Surrogate-model predictions

[ML-predicted r2SCAN+rVV10] wurtz-stannite Cu2ZnSiS4(010) on top of orthorhombic CuSbS2(001): work per unit area to separate the interface into two free surfaces = 0.82 J/m2
[ML-predicted r2SCAN+rVV10] tetragonal WSi2(001) on top of tetragonal Hf3Te2(001): work per unit area to separate the interface into two free surfaces = 0.73 J/m2
[ML-predicted r2SCAN+rVV10] cubic LaZn(110) on top of tetragonal ThOTe(001) (remark: this method failed a lab check: work of separation): work per unit area to separate the interface into two free surfaces = 1.01 J/m2
[ML-predicted r2SCAN+rVV10] 4H SiC(10-10) on top of orthorhombic ScAlN2(100) [wurtzite (11-20)]: work per unit area to separate the interface into two free surfaces = 2.85 J/m2
[ML-predicted r2SCAN+rVV10] tetragonal TiSb2(112) on top of rhombohedral B13C2(0001): work per unit area to separate the interface into two free surfaces = 2.68 J/m2
[ML-predicted r2SCAN+rVV10] orthorhombic AlGaN2(010) [wurtzite (10-10)] on top of rhombohedral IrF3(10-11): work per unit area to separate the interface into two free surfaces = 1.81 J/m2
[ML-predicted r2SCAN+rVV10] hexagonal TiB2(0001) on top of hexagonal BeO(0001)A (remark: this method failed a lab check: work of separation): work per unit area to separate the interface into two free surfaces = 3.38 J/m2
[ML-predicted r2SCAN+rVV10] cubic Ge(110) on top of orthorhombic antiperovskite Sr3SiO(100): work per unit area to separate the interface into two free surfaces = 1.76 J/m2
[ML-predicted r2SCAN+rVV10] Pm-3m BaMoO3(100) on Pm-3m Pd3Sn(111): work per unit area to separate the interface into two free surfaces = 1.57 J/m2
[ML-predicted r2SCAN+rVV10] cubic YB6(110) on top of cubic VN(100): work per unit area to separate the interface into two free surfaces = 2.32 J/m2
[ML-predicted r2SCAN+rVV10] P21/c HfO2(11-1) on P-4m2 InGaSb2(100) [zincblende (110)]: work per unit area to separate the interface into two free surfaces = 0.47 J/m2
[ML-predicted r2SCAN+rVV10] P4/mbm V3B2(100) on Fd-3m ScNi2(111): work per unit area to separate the interface into two free surfaces = 4.92 J/m2